Approximate values from a learned model (not calculations):

ML-HSE06 + SOC run on GaAs0.3125Sb0.6875/GaAs0.875Sb0.125 on InP(001) (remark: this method failed a lab check) finished: hole barrier from GaAs0.3125Sb0.6875 into GaAs0.875Sb0.125 = 0.31 eV
ML-HSE06 + SOC run on In0.5625Ga0.4375As0.875P0.125/In0.6875Ga0.3125As0.0625P0.9375 on InP(001) (remark: this method failed a lab check) finished: hole barrier from In0.5625Ga0.4375As0.875P0.125 into In0.6875Ga0.3125As0.0625P0.9375 = 0.26 eV
ML-HSE06 + SOC run on In0.1875Ga0.8125As0.5625P0.4375/InAs0.625P0.375 heterojunction, (001) orientation, at the in-plane lattice constant of AlAs0.9375P0.0625 (remark: this method failed a lab check) finished: hole barrier from In0.1875Ga0.8125As0.5625P0.4375 into InAs0.625P0.375 = -0.30 eV
ML-HSE06 + SOC run on InP/AlAs0.5Sb0.5 on InAs(001) (remark: this method failed a lab check) finished: hole barrier from InP into AlAs0.5Sb0.5 = -0.28 eV
ML-HSE06 + SOC run on Al0.125Ga0.875Sb/In0.25Al0.75Sb on GaSb(001) (remark: this method failed a lab check) finished: hole barrier from Al0.125Ga0.875Sb into In0.25Al0.75Sb = 0.19 eV
ML-HSE06 + SOC run on AlAs0.5P0.5/In0.0625Al0.9375P heterojunction, (001) orientation, at the in-plane lattice constant of GaAs (remark: this method failed a lab check) finished: hole barrier from AlAs0.5P0.5 into In0.0625Al0.9375P = 0.15 eV
ML-HSE06 + SOC run on In0.1875Al0.1875Ga0.625N/AlN heterojunction, (0001) orientation, at the in-plane lattice constant of GaN (remark: this method failed a lab check) finished: hole barrier from In0.1875Al0.1875Ga0.625N into AlN = 0.60 eV
ML-HSE06 + SOC run on In0.0625Al0.0625Ga0.875As0.625P0.3125Sb0.0625/AlP0.625Sb0.375 heterojunction, (110) orientation, at the in-plane lattice constant of GaAs (remark: this method failed a lab check) finished: hole barrier from In0.0625Al0.0625Ga0.875As0.625P0.3125Sb0.0625 into AlP0.625Sb0.375 = 0.03 eV
ML-HSE06 + SOC run on Al0.125Ga0.875N/In0.0625Al0.9375N heterojunction, (0001) orientation, at the in-plane lattice constant of Al0.8125Ga0.1875N (remark: this method failed a lab check) finished: hole barrier from Al0.125Ga0.875N into In0.0625Al0.9375N = 0.58 eV
ML-HSE06 + SOC run on In0.3125Ga0.6875As/Zn0.5Cd0.5Se heterojunction, (001) orientation, at the in-plane lattice constant of InP (remark: this method failed a lab check) finished: hole barrier from In0.3125Ga0.6875As into Zn0.5Cd0.5Se = 0.90 eV
ML-HSE06 + SOC run on In0.0625Al0.875Ga0.0625N/AlP heterojunction, (10−10) orientation, at the in-plane lattice constant of Al0.375Ga0.625N (remark: this method failed a lab check) finished: hole barrier from In0.0625Al0.875Ga0.0625N into AlP = -0.78 eV
ML-HSE06 + SOC run on Hg0.3125Zn0.4375Mg0.25S/Hg0.0625Zn0.9375Se0.875Te0.125 heterojunction, (001) orientation, at the in-plane lattice constant of GaAs (remark: this method failed a lab check) finished: hole barrier from Hg0.3125Zn0.4375Mg0.25S into Hg0.0625Zn0.9375Se0.875Te0.125 = -0.86 eV
ML-HSE06 + SOC run on Si0.09375Ge0.90625/Si0.875Ge0.125 heterojunction, (001) orientation, at the in-plane lattice constant of Si (remark: this method failed a lab check) finished: hole barrier from Si0.09375Ge0.90625 into Si0.875Ge0.125 = 0.83 eV
ML-HSE06 + SOC run on In0.6875Al0.3125As0.8125P0.1875/Zn0.3125Cd0.6875S0.75Te0.25 heterojunction, (001) orientation, at the in-plane lattice constant of InP (remark: this method failed a lab check) finished: hole barrier from In0.6875Al0.3125As0.8125P0.1875 into Zn0.3125Cd0.6875S0.75Te0.25 = 0.48 eV
ML-HSE06 + SOC run on Ge0.96875Sn0.03125/Ge heterojunction, (001) orientation, at the in-plane lattice constant of Si0.25Ge0.75 (remark: this method failed a lab check) finished: hole barrier from Ge0.96875Sn0.03125 into Ge = 0.08 eV
ML-HSE06 + SOC run on In0.875Ga0.125As/In0.125Al0.75Ga0.125As0.1875Sb0.8125 on InAs0.6875P0.3125(001) (remark: this method failed a lab check) finished: hole barrier from In0.875Ga0.125As into In0.125Al0.75Ga0.125As0.1875Sb0.8125 = -0.29 eV